Predictions of a model fitted to DFT:

Cd7Sr11SeS17(11-1) surface (Pm, No. 6), from the bulk band edges by ML-DFT-HSE06 -> IP 5.34 eV
W4Pd3CoFe2Sc8(010) surface (C2/c, No. 15) by ML-DFT-r2SCAN -> workfunction 3.70 eV
CoNb4B3(010) surface (Cmcm, No. 63) by ML-DFT-r2SCAN -> E_surf 3.12 J/m^2
Rh2Sb on InP(110) by ML-DFT-r2SCAN -> interfacial energy per unit area (γ_int) 0.19 J/m^2
InLa3Ba4O12 (Im-3m, No. 229) by ML-DFT-r2SCAN -> ωp 1.43 eV
SnSrO3 (I4/mcm, No. 140), Li at the Sr position, Δμ at the growth limit of lowest defect ΔHf by ML-r2SCAN with HSE06 band edges (remark: further charges may be stable) -> formation energy for EF in the middle of the band gap 1.63 eV
ordered Hg0.0625Zn0.9375O (Cm, No. 8) by ML-DFT-HSE06 -> predicted Eg 1.96 eV
Lu2Se (P-3, No. 147) by ML-DFT-HSE06 -> predicted Eg 0.00 eV